Q: What does ML-r²SCAN give for CoSi3 on amorphous ZrO2 (remark: a learned potential made the glass; this method failed a lab check)?
A: The effective work function is 3.9 eV.